Predictions of a model fitted to DFT for known or invented materials (not simulated directly)

compound & functional & remark & result \\
\hline
GaAs₀.₇₅Sb₀.₂₅/GaAs₀.₈₇₅Sb₀.₁₂₅ heterostructure on a (001) GaAs substrate & ML-HSE06 + SOC & this method failed a lab check & band offset CBM(GaAs₀.₈₇₅Sb₀.₁₂₅) − CBM(GaAs₀.₇₅Sb₀.₂₅) -0.07 eV \\
In0.9375Ga0.0625As/In0.5625Al0.4375As on InP(001) & ML-HSE06 + SOC & this method failed a lab check & band offset CBM(In₀.₅₆₂₅Al₀.₄₃₇₅As) − CBM(In₀.₉₃₇₅Ga₀.₀₆₂₅As) 0.61 eV \\
In₀.₇₅Al₀.₂₅As₀.₃₁₂₅P₀.₁₂₅Sb₀.₅₆₂₅/MgTe heterostructure on a (001) CdTe substrate & ML-HSE06 + SOC & this method failed a lab check & band offset CBM(MgTe) − CBM(In₀.₇₅Al₀.₂₅As₀.₃₁₂₅P₀.₁₂₅Sb₀.₅₆₂₅) 1.41 eV \\
In₀.₀₆₂₅Al₀.₉₃₇₅P/In₀.₂₅Al₀.₁₂₅Ga₀.₆₂₅As₀.₈₇₅P₀.₁₂₅ heterostructure on a (001) GaAs substrate & ML-HSE06 + SOC & this method failed a lab check & band offset CBM(In₀.₂₅Al₀.₁₂₅Ga₀.₆₂₅As₀.₈₇₅P₀.₁₂₅) − CBM(In₀.₀₆₂₅Al₀.₉₃₇₅P) 0.22 eV \\
Si₀.₇₁₈₇₅Ge₀.₂₈₁₂₅/Al₀.₄₃₇₅Ga₀.₅₆₂₅As₀.₉₃₇₅Sb₀.₀₆₂₅ heterostructure on a (001) GaAs substrate & ML-HSE06 + SOC & this method failed a lab check & band offset CBM(Al₀.₄₃₇₅Ga₀.₅₆₂₅As₀.₉₃₇₅Sb₀.₀₆₂₅) − CBM(Si₀.₇₁₈₇₅Ge₀.₂₈₁₂₅) 0.68 eV \\
GaAs0.4375Sb0.5625/GaAs0.1875Sb0.8125 on GaP0.25Sb0.75(001) & ML-HSE06 + SOC & this method failed a lab check & band offset CBM(GaAs₀.₁₈₇₅Sb₀.₈₁₂₅) − CBM(GaAs₀.₄₃₇₅Sb₀.₅₆₂₅) 0.18 eV \\
GaAs/Al0.6875Ga0.3125As on AlAs(001) & ML-HSE06 + SOC & this method failed a lab check & band offset CBM(Al₀.₆₈₇₅Ga₀.₃₁₂₅As) − CBM(GaAs) 0.28 eV \\
In₀.₃₁₂₅Ga₀.₆₈₇₅P/Al₀.₁₈₇₅Ga₀.₈₁₂₅As₀.₈₁₂₅P₀.₁₈₇₅ heterostructure on a (110) GaAs substrate & ML-HSE06 + SOC & this method failed a lab check & band offset CBM(Al₀.₁₈₇₅Ga₀.₈₁₂₅As₀.₈₁₂₅P₀.₁₈₇₅) − CBM(In₀.₃₁₂₅Ga₀.₆₈₇₅P) -0.01 eV \\